Surrogate-model predictions for possibly hypothetical materials (not simulated directly):

ML-r2SCAN run on Mg23ZnSb4P4N8 [P4/mmm] finished: shear elastic modulus = 72 GPa